A fitted model's guesses for materials that may not exist

[ML-r2SCAN with HSE06 band edges] Y4Si2O7S3 [I41/amd, #141], N on the O site, at the defect's most favorable μ limit (remark: further charges may be stable): E_f(q = +1, EF = E_VBM) = 0.89 eV
[ML-r2SCAN with HSE06 band edges] GaAl2BN4 [P21, #4], Ge on the Al site, at the defect's most favorable μ limit (remark: further charges may be stable): E_f(q = +1, EF = E_VBM) = -2.10 eV
[ML-r2SCAN with HSE06 band edges] Ca2Al2O5 [Ima2], Sb on Al's site, in the growth that favours it most (remark: further charges may be stable): E_f(q = +1, EF = E_VBM) = -0.86 eV
[ML-r2SCAN with HSE06 band edges] Ag2Ni3F8 [C2/m, #12], Ag antisite on the Ni site, at the defect's most favorable μ limit (remark: further charges may be stable): E_f(q = +1, EF = E_VBM) = -0.18 eV